# Learned estimates of DFT results for materials that may not exist (not first-principles results)

With an ML model of a dielectric-dependent hybrid + spin-orbit coupling, we obtain for the β-Al$_{0.25}$In$_{0.5}$Ga$_{1.25}$O$_3$/β-(Al$_x$Ga$_{1-x}$)$_2$O$_3$ (x = 0.125) heterojunction grown on β-AlIn$_{0.5}$Ga$_{0.5}$O$_3$(001) (remark: this method failed a lab check) a conduction band offset of the second layer with respect to the first layer of 0.30 eV.